Machine-learning estimates, not calculations

[ML-r2SCAN+rVV10] W(110)/orthorhombic perovskite-structured SrSnO₃(001) stack (remark: this method failed a lab check: a work of adhesion's change between two substrates): interfacial work of separation = 3.22 J m⁻²
[ML-r2SCAN+rVV10] RhSi(110) (P2₁3) on top of Sb₂Se₃(100) (Pnma) (remark: this method failed a lab check: work of separation): interfacial work of separation = 0.7 J m⁻²
[ML-r2SCAN+rVV10] ScTe(10-13) (P6₃/mmc) on top of RbYS₂(0001) (R-3m) (remark: this method failed a lab check: work of separation): interfacial work of separation = 0.21 J m⁻²
[ML-r2SCAN+rVV10] LaMg(100) (Pm-3m) on top of RuB₂(001) (Pmmn): interfacial work of separation = 3.19 J m⁻²
[ML-r2SCAN+rVV10] HgIn(10-14) (R-3m) on top of Ir₃Si(110) (I4/mcm): interfacial work of separation = 2.96 J m⁻²
[ML-r2SCAN+rVV10] Fm-3m Ni(111) on Pmna PdP2O6(010) (remark: this method failed a lab check: work of separation): interfacial work of separation = 0.92 J m⁻²
[ML-r2SCAN+rVV10] Ni₃Si(100) (Pm-3m) on top of Ca(111) (Fm-3m): interfacial work of separation = 2.87 J m⁻²
[ML-r2SCAN+rVV10] Ni(001) on LaAlO3(10−14) (rhombohedral perovskite structure) (remark: this method failed a lab check: a work of adhesion's change between two substrates): interfacial work of separation = 1.63 J m⁻²
[ML-r2SCAN+rVV10] P42/ncm AuBr(001) on I-42d MgSiAs2(101): interfacial work of separation = 0.29 J m⁻²
[ML-r2SCAN+rVV10] YGe₃(010) (Cmcm) on top of CuGaSe₂(101) (I-42d) (remark: this method failed a lab check: work of separation): interfacial work of separation = 1.69 J m⁻²
[ML-r2SCAN+rVV10] IrO₂(100) (P4₂/mnm) on top of Gd₂O₃(110) (Ia-3) (remark: this method failed a lab check: work of separation): interfacial work of separation = 2.56 J m⁻²
[ML-r2SCAN+rVV10] WN(0001) (P-6m2) on top of KAlF₄(102) (P4/mbm) (remark: this method failed a lab check: work of separation): interfacial work of separation = 0.57 J m⁻²